Surrogate-model predictions

estimated r2SCAN+rVV10 predicts that the Sn-terminated Zr2SnC(0001)/Mo(110) interface (remark: this method has passed no lab check, and failed one on pairs that react) has a work of separation of 3.62 J/m². estimated r2SCAN+rVV10 predicts that antifluorite Mg2Si(110) on a cubic RbCl(100) substrate has a work of separation of 0.28 J/m². estimated r2SCAN+rVV10 predicts that R-3 CaPdF6(01-12) on I-42d AgGaS2(103) has a work of separation of 0.52 J/m². estimated r2SCAN+rVV10 predicts that cubic YB6(110) on an orthorhombic Zn2SnO4(001) [spinel (100)] substrate (remark: this method failed a lab check: work of separation) has a work of separation of 2.5 J/m². estimated r2SCAN+rVV10 gives tetragonal FePd(001) on a cubic BaMoO3(100) substrate a work of separation of 3.27 J/m². estimated r2SCAN+rVV10 predicts that the IrSi(011)/Ca(111) interface (remark: this method has passed no lab check, and failed one on pairs that react) has a work of separation of 2.72 J/m². estimated r2SCAN+rVV10 predicts that bcc W(100) on an AlB2-type YbSi2(10-11) substrate has a work of separation of 3.89 J/m². estimated r2SCAN+rVV10 predicts that cubic Nb3Ge(110) on a chalcopyrite ZnSnSb2(110) substrate (remark: this method failed a lab check: work of separation) has a work of separation of 2.91 J/m². estimated r2SCAN+rVV10 gives cubic LuMg(110) on a hexagonal ZnO(10-10) substrate (remark: this method failed a lab check: work of separation) a work of separation of 3.11 J/m². estimated r2SCAN+rVV10 gives B2 HoRh(111) on an α-GaGeTe(0001) substrate (remark: this method failed a lab check: work of separation) a work of separation of 1.44 J/m². estimated r2SCAN+rVV10 gives cubic SrTiO3(110) on an orthorhombic CaZrO3(001) substrate a work of separation of 2.73 J/m². estimated r2SCAN+rVV10 gives orthorhombic FeAl3Si2(100) on a bcc Mo(100) substrate a work of separation of 4.64 J/m².